Formula & Space group & System & Method & Result \\
\hline
In3LaN4 (indium lanthanum nitride) & Cm, #8 & neutral In vacancy (V_In), In-rich & ML-r2SCAN & E_f 4.20 eV \\
Ca2AlSbO6 & P-3m1, #164 & - & ML-r2SCAN+rVV10 & hole effective mass 1.71 mₑ \\